1. Ba2RbScO6 (Fm-3m, #225): ML-r2SCAN electronic permittivity 3.93
2. ZnO/Al0.5625Ga0.4375N on ZnO(10−10): ML-HSE06+SOC (remark: this method failed a lab check) hole barrier from the first layer into the second 0.30 eV
3. Ca6SiBi2 (P21/c, #14), (100) surface: ML-r²SCAN+rVV10 surface energy 0.62 J/m²
4. orthorhombic Zr3AlN(001) on top of cubic PdSb2(100): ML-r²SCAN+rVV10 (remark: this method failed a lab check) work of separation 2.41 J/m²
5. amorphous Si60Ta40 oxide: ML-r2SCAN (remark: a learned potential made the glass) formation energy -2.92 eV/atom
6. Zr5GaSn3 (P63/mcm, #193), Zr vacancy migration, path: the easiest: ML-r²SCAN on a learned potential's paths migration barrier 1.77 eV
7. YPd6Cu5 (Cmmm, #65): ML-r2SCAN formation energy -0.32 eV per atom
8. ZrBeV3Ga3C2 (Pmmm, #47): ML-r2SCAN estimated band gap 0.00 eV
9. TlMoAsO6 (C2): ML-r2SCAN estimated band gap 1.99 eV
10. V2O3(SO4)2 (C2/c): ML-r2SCAN electronic permittivity by r2SCAN 3.90
11. Na3Cd2AuO6 (I-4m2, #119): ML-HSE06 estimated band gap 2.44 eV
12. PbTh3O8 (Immm): ML-r2SCAN mean electron effective mass 0.66 electron masses
13. Al2Re3Se6 (C2/c, #15): ML-r2SCAN formation energy -0.57 eV per atom
14. Pt2ZrCu9 (P4/mmm, #123): ML-r2SCAN bulk modulus 174 GPa
15. Al2SiAsPo2 (P-4m2, #115): ML-r2SCAN bulk modulus 28.3 GPa
16. single-layer PtSe2 in contact with Ni(110): ML-r²SCAN+rVV10 unrelaxed work of separation 1.88 J/m²